Surrogate-model predictions

* monoclinic HfO2 [P21/c], Ca on Hf's site next to interstitial Mn: estimated HSE06 hybrid DFT E<sub>b</sub> (positive means attraction) for (Ca<sub>Hf</sub>–Mn<sub>i</sub>)<sup>0</sup> formed from Ca<sub>Hf</sub><sup>2-</sup> + Mn<sub>i</sub><sup>2+</sup> 1.51 eV
* cubic SiC [#216], interstitial cobalt diffusion, 3C, charge state +3: ML-predicted r2SCAN meta-GGA migration barrier 3.46 eV
* sapphire (Al<sub>2</sub>O<sub>3</sub>), complex formed by a substitutional zinc impurity at the aluminum site and an oxygen interstitial: surrogate HSE06 hybrid DFT (remark: shallow levels aren't counted) (0/+) defect level above the top of the valence band 0.84 eV
* monoclinic ZrO<sub>2</sub> [#14], complex formed by a substitutional gallium impurity at the oxygen site and carbon at an interstitial site: ML-HSE06 hybrid DFT (remark: shallow levels aren't counted) (-/0) defect level above the top of the valence band 3.4 eV